* Ge5In2O12 [C2/m]: ML-r²SCAN+rVV10 estimated energy gap 1.73 eV
* Ba9Th6Sc3As17 [P4/m]: ML-r²SCAN+rVV10 estimated energy gap 0.38 eV